Surrogate-model predictions

Crystal  Theory  Remark  Work of separation [J/m²]
TiAl(101)/Pb-terminated tetragonal perovskite-type PbTiO₃(100)  estimated r²SCAN+rVV10  this method failed a lab check: a work of adhesion's change between two substrates  1.1
HgIn(112̄0) deposited on ZrCoBi(100)  estimated r²SCAN+rVV10  this method failed a lab check: work of separation  1.74
TiC(100) deposited on CaAg(111)  estimated r²SCAN+rVV10  -  1.62
Al(001) on YAlO3(010) (orthorhombic perovskite structure)  estimated r²SCAN+rVV10  this method failed a lab check: a work of adhesion's change between two substrates  2.3
Nb₃Si₂(110) deposited on FeCo(110)  estimated r²SCAN+rVV10  -  4.43
W₅Si₃(101) deposited on ZrSi(001)  estimated r²SCAN+rVV10  -  4.36
DyH₂(111) deposited on PtTe₂(0001)  estimated r²SCAN+rVV10  -  1.14
P6/mmm TaB2(0001) on P63mc ZnO(0001)A  estimated r²SCAN+rVV10  this method failed a lab check: work of separation  4.2
Fm-3m MgO(100) on R-3m CuGaO2(11-20)  estimated r²SCAN+rVV10  -  0.86
W₂B(101) deposited on Cu(100)  estimated r²SCAN+rVV10  -  3.91
SrHg(110) deposited on MgCl₂(0001)  estimated r²SCAN+rVV10  this method failed a lab check: work of separation  0.25
Ccce AuSn4(010) on P6/mmm MgB2(10-11)  estimated r²SCAN+rVV10  -  1.61
CuTe(001) deposited on Y₂BiO₂(001)  estimated r²SCAN+rVV10  -  2.11
Pd₄S(100) deposited on ZrGe(010)  estimated r²SCAN+rVV10  -  3.73
Zr₂Si(101) deposited on ScSi(111)  estimated r²SCAN+rVV10  -  3.29
Pd₃Te₂(010) deposited on Nb₄AlC₃(0001)  estimated r²SCAN+rVV10  -  3.38
Cu(111) deposited on BaF₂(110)  estimated r²SCAN+rVV10  this method failed a lab check: work of separation  0.36
Mo₃Ge(100) deposited on tetragonal ZrO₂(001)  estimated r²SCAN+rVV10  this method failed a lab check: work of separation  1.88
Sr₂Ge(100) deposited on ZnSb₂O₆(101)  estimated r²SCAN+rVV10  -  2.72
Ni₂B(101) deposited on Cu(111)  estimated r²SCAN+rVV10  -  3.61
Mn₂Au(001) deposited on Tb₂O₂Te(101)  estimated r²SCAN+rVV10  this method failed a lab check: work of separation  1.66
LaTe(100) deposited on Nb(110)  estimated r²SCAN+rVV10  -  1.84
Fm-3m Ag(111) on R-3m RbDyS2(0001)  estimated r²SCAN+rVV10  this method failed a lab check: work of separation  0.29
Ru₂B₃(101̄1) deposited on Nb(110)  estimated r²SCAN+rVV10  -  5.46